Machine-learning estimates, not calculations

{"compound": "rhombohedral LaAlO3", "system": "Sn on interstitial sites in the +4 charge state", "method": "estimated HSE06", "energy barrier for diffusion (excluding formation) [eV]": 1.96}
{"compound": "SrTiO3", "system": "interstitial Ni atoms in the 0 charge state, tetragonal", "method": "estimated r2SCAN", "activation energy for migration [eV]": 1.27}